Approximate values from a learned model for materials that may not exist.

Nd2B8O15 [#13] by ML-r2SCAN → splitting of the top two valence bands 0.002 eV
Sc4NiCu2Ga [#166] by ML-r2SCAN → electrical resistivity times electron mean free path (ρ·λ) for transport along the best axis 11.5 ×10⁻¹⁶ Ω m²